| Compound | Space group | Method | Vibrational Helmholtz free energy at 1000 K [meV/atom] |
|---|---|---|---|
| NaSc5Te8 | C2/m | ML-r²SCAN+rVV10 | -468 |